According to ML-r²SCAN+rVV10 shifted to the HSE06 gap, Ba₂SrCaSb₂O in Pm, monoclinic has a long-wavelength Δn of 0.12.

According to ML-r2SCAN, SrY4Bi6Se6 in P42/nnm has a longitudinal wave speed c_L of 3.7 km s⁻¹.